Values estimated by a neural network for materials that may not exist

ML-r2SCAN + SOC run on C₁₈H₁₀BaZn₄ (P1̄) finished: spin-splitting parameter α of the valence band = 0.0000 eV Å